Estimates, from a fitted model

ML-estimated lattice parameter [Å]
Al0.3Zr0.7Ru (Pm-3m): 4.736
Pt0.94Fe0.06 (Fm-3m): 5.386
Fe3AgLi6S2O14 (R-3m): 6.72
CeCu4Rh (F-43m): 6.222
Fe10GeP3 (P-3m1): 7.76
DyZnAs (P63mc): 4.124
Cu3VTe3S (R3m): 7.62
Ba2Ga10Pt3 (P4/mbm): 7.58